Machine-learning estimates, not calculations

ML-predicted HSE predicts that a pair made of a magnesium-on-hafnium substitution and interstitial vanadium in ferroelectric orthorhombic hafnium(IV) oxide has a binding energy (positive if they attract) (between neutral defects) of 6.81 eV.
ML-predicted HSE gives a pair made of an arsenic-on-boron substitution and an iron-on-boron substitution in hexagonal boron nitride (remark: shallow levels aren't counted) a transition level above valence band (0/-1) of 3.64 eV.
surrogate HSE predicts that a pair made of an indium-on-silicon substitution and interstitial iron in sinoite (disilicon dinitride oxide) has a binding energy (positive if they attract) (between neutral defects) of 3.71 eV.
ML-estimated HSE predicts that a pair made of a phosphorus-on-zirconium substitution and a tin-on-zirconium substitution in monoclinic zirconium(IV) oxide (P21/c) has a binding energy (positive if they attract) (Fermi level at mid-gap) of 0.36 eV.